Approximate values from a learned model for materials that may not exist (not calculations).

compound  symmetry  functional  33 component of the elastic stiffness tensor in Voigt notation [GPa]
TiTlGaNi6Sn  C2/m, No. 12  ML-DFT-r2SCAN  195
MgZnGa8Ir10  P4/mmm, No. 123  ML-DFT-r2SCAN  338
Ca9Sc3VSe14  Cmmm  ML-DFT-r2SCAN  105
Sr3YMg  C2/m, No. 12  ML-DFT-r2SCAN  33
Zn3H3Br2ClO3  I-4, No. 82  ML-r2SCAN+rVV10 and r2SCAN  35
YHf2MgIn2S8  P-1, No. 2  ML-DFT-r2SCAN  64
MgAl5Te2Pt  P-1, No. 2  ML-r2SCAN+rVV10  91
Ba2MgPt3Ga4  P3m1  ML-DFT-r2SCAN  91
TiSnTe4  P-31m, No. 162  ML-r2SCAN+rVV10  34
CaZr5Zn9Ag3Rh6  Immm  ML-DFT-r2SCAN  182
rubidium hexatitanate  C2/m, No. 12  ML-DFT-r2SCAN  250
SrRhZn3  I4mm, No. 107  ML-DFT-r2SCAN  94
YbCu4Al8  I4/mmm  ML-DFT-r2SCAN  214
MnNi3Rh2  P4/mmm  ML-DFT-r2SCAN  273
Dy2Mg3Al3Cu4  Fmm2, No. 42  ML-DFT-r2SCAN  136
GaO(O2)(SeO4)  P-1, No. 2  ML-r2SCAN+rVV10  41